Estimated by a model fitted to DFT

## silicon-I, pair made of the vanadium interstitial and the vanadium interstitial
surrogate HSE06 results
complex binding energy (energy cost of separating the pair) for (vanadiumᵢ–vanadiumᵢ)× from vanadiumᵢ× + vanadiumᵢ×: 1.5 eV

## monoclinic HfO2 (space group P21/c), Ca on Hf's site next to Si on O's site
surrogate HSE06 results
remark: shallow levels aren't counted
(2+/0) thermodynamic transition level above the valence band edge: 3.16 eV

## bixbyite In2O3 (space group Ia-3), Na on In's site next to Sn on In's site
surrogate HSE06 results
complex binding energy (energy cost of separating the pair) for (Na(In)–Sn(In))′ from Na(In)′′ + Sn(In)•: 0.89 eV

## α-aluminium oxide, Sn(Al)–C(O) complex
ML-HSE06 results
remark: shallow levels aren't counted
(−/3−) thermodynamic transition level below the conduction band edge: 0.97 eV

## HZO (space group #7), Si(Hf)–Lu(Hf) complex, chemically ordered alloy
surrogate HSE06 results
complex binding energy (energy cost of separating the pair) for neutral pair from neutral constituents: 0.78 eV

## rutile stannic oxide (space group #136), Liᵢ–Beᵢ complex
surrogate HSE06 results
complex binding energy (energy cost of separating the pair) for Fermi energy at mid-gap: -0.58 eV

## 4H-silicon carbide, B(C)–Al(C) complex
surrogate HSE06 results
remark: shallow levels aren't counted
(2+/+) thermodynamic transition level above the valence band edge: 0.25 eV

## ordered zinc-blende InGaAs₂, Cdᵢ migration, +2 charge state
ML-r2SCAN results
migration barrier: 0.72 eV

## wurtzite GaN (space group P63mc), Sn on Ga's site next to Ta on Ga's site
ML-predicted HSE06 results
complex binding energy (energy cost of separating the pair) for Fermi energy at the conduction band edge: 0.15 eV

## zinc-blende cadmium telluride, vacancy-assisted diffusion of substitutional germanium on cadmium sites, -2 charge state
ML-r2SCAN results
migration barrier: 1.52 eV

## 2H-molybdenum(IV) sulfide, P(Mo)–N(S) complex
ML-predicted HSE06 results
complex binding energy (energy cost of separating the pair) for Fermi energy at the valence band edge: 0.43 eV

## Si3N4 (space group P63/m), Sb migration by the interstitial mechanism, β-phase, charge +3
ML-r2SCAN results
migration barrier: 0.34 eV

## h-BN (space group P63/mmc), Cl on N's site next to Si on B's site
ML-estimated HSE06 results
remark: shallow levels aren't counted
(3+/+) thermodynamic transition level above the valence band edge: 1.14 eV

## wurtzite beryllia, vacancy-assisted diffusion of substitutional arsenic on oxygen sites, -1 charge state
ML-predicted HSE06 results
migration barrier: 4.96 eV

## wurtzite zinc(II) oxide (space group #186), Nb(Zn)–Ba(Zn) complex
ML-estimated HSE06 results
complex binding energy (energy cost of separating the pair) for (Ba(Zn)–Nb(Zn))• from Ba(Zn)× + Nb(Zn)•: 0.05 eV

## magnesia (space group #225), Crᵢ–Hf(Mg) complex
ML-predicted HSE06 results
remark: shallow levels aren't counted
(+/0) thermodynamic transition level above the valence band edge: 5.68 eV

## zinc-blende gallium(III) arsenide, Hfᵢ migration, +4 charge state
ML-r2SCAN results
migration barrier: 2.11 eV

## HfSiO4 (space group I41/amd), Y on Si's site next to interstitial Cu
ML-predicted HSE06 results
complex binding energy (energy cost of separating the pair) for (Y(Si)–Cuᵢ)•• from Y(Si)× + Cuᵢ••: 1.13 eV

## ordered crystalline IGZO, Tiᵢ migration, +2 charge state
surrogate r2SCAN results
migration barrier: 1.19 eV

## α-quartz germanium oxide, Brᵢ migration, +3 charge state
ML-HSE06 results
migration barrier: 1.13 eV

## zircon-type ZrSiO₄, Sc(Zr)–Mg(Si) complex
ML-estimated HSE06 results
complex binding energy (energy cost of separating the pair) for (Mg(Si)–Sc(Zr))′′ from Mg(Si)′ + Sc(Zr)′: -0.04 eV

## zinc-blende indium(III) phosphide (space group #216), Inᵢ–C(P) complex
ML-predicted HSE06 results
remark: shallow levels aren't counted
(2+/0) thermodynamic transition level below the conduction band edge: 0.51 eV

## 2H-tungsten diselenide, Fᵢ–Be(W) complex
surrogate HSE06 results
complex binding energy (energy cost of separating the pair) for Fermi energy at mid-gap: 0.06 eV

## low quartz (silicon dioxide), Oᵢ–N(O) complex
ML-HSE06 results
complex binding energy (energy cost of separating the pair) for neutral pair from neutral constituents: 2.02 eV